Surrogate-model predictions

{"formula": "hexagonal YSi2(11-20) covered by Gd2BiO2(101)", "xc": "estimated r2SCAN+rVV10", "work of separation [J m-2]": 1.25}
{"formula": "K2PdCl4(100) covered by KHoS2(0001)", "xc": "estimated r2SCAN+rVV10", "work of separation [J m-2]": 0.79}
{"formula": "Pb(111) on NbO(110) (niobium monoxide structure)", "xc": "estimated r2SCAN+rVV10", "remark": "this method has passed no lab check, and failed one on pairs that react", "work of separation [J m-2]": 1.84}
{"formula": "P4/mmm PdHg(101) on I4/mmm PbF4(001)", "xc": "estimated r2SCAN+rVV10", "remark": "this method failed a lab check: work of separation", "work of separation [J m-2]": 1.44}
{"formula": "P4/mmm MnIr(110) on Fm-3m ZrO2(110)", "xc": "estimated r2SCAN+rVV10", "remark": "this method failed a lab check: work of separation", "work of separation [J m-2]": 2.02}
{"formula": "BaHI(001) covered by Mo3Ge(100)", "xc": "estimated r2SCAN+rVV10", "remark": "this method failed a lab check: work of separation", "work of separation [J m-2]": 0.82}
{"formula": "TiSi2(021) [Cmcm] covered by WN(10-10)", "xc": "estimated r2SCAN+rVV10", "work of separation [J m-2]": 1.36}
{"formula": "MoP(10-11) covered by YSe(100)", "xc": "estimated r2SCAN+rVV10", "work of separation [J m-2]": 2.4}
{"formula": "AgI(110) covered by PtSn2(110)", "xc": "estimated r2SCAN+rVV10", "remark": "this method failed a lab check: work of separation", "work of separation [J m-2]": 0.64}
{"formula": "P63/mmc Pt2B(10-10) on Pmmn Ag3Sn(100)", "xc": "estimated r2SCAN+rVV10", "work of separation [J m-2]": 2.33}
{"formula": "I-42d ZnCN2(110) on F-43m ZnSe(110)", "xc": "estimated r2SCAN+rVV10", "work of separation [J m-2]": 0.4}
{"formula": "Ag3PS4(100) covered by RuO2(100)", "xc": "estimated r2SCAN+rVV10", "remark": "this method failed a lab check: work of separation", "work of separation [J m-2]": 0.74}
{"formula": "Cs2SnCl6(111) covered by YGa2(11-20)", "xc": "estimated r2SCAN+rVV10", "remark": "this method failed a lab check: work of separation", "work of separation [J m-2]": 1.12}
{"formula": "Ag2BaSnS4(001) covered by Mo3B2(100)", "xc": "estimated r2SCAN+rVV10", "remark": "this method failed a lab check: work of separation", "work of separation [J m-2]": 2.34}
{"formula": "V3Ge(100) covered by VNi3(101)", "xc": "estimated r2SCAN+rVV10", "work of separation [J m-2]": 4.81}
{"formula": "cubic CsPbBr3(100) covered by Ta2B(001)", "xc": "estimated r2SCAN+rVV10", "remark": "this method failed a lab check: work of separation", "work of separation [J m-2]": 1.38}